Estimated by a model fitted to DFT

estimated r2SCAN+rVV10 predicts that the orthorhombic barium titanate (010)/cubic rubidium auride (110) interface has a work of separation of 0.91 J/m². estimated r2SCAN+rVV10 gives the orthorhombic palladium tetrafluoride (110)/cubic boron phosphide (111)B interface a work of separation of 5.11 J/m².